Surrogate-model predictions

| compound | theory | remark | work of interfacial separation [J/m2] |
|---|---|---|---|
| Fe$_{2}$O$_{3}$(01$\bar{1}$2) (R$\bar{3}$c) grown on Ar(110) (Fm$\bar{3}$m) | surrogate r2SCAN+rVV10 | - | 0.2 |
| V$_{3}$Ge(111) (Pm$\bar{3}$n) grown on Ni$_{3}$Sn$_{4}$(001) (C2/m) | surrogate r2SCAN+rVV10 | - | 3.3 |
| Pm-3m YbIn(111) on F-43m SiC(111)B | surrogate r2SCAN+rVV10 | this method failed a lab check: work of separation | 2.8 |
| Fm-3m KCl(100) on P42/mnm MgH2(110) | surrogate r2SCAN+rVV10 | - | 0.3 |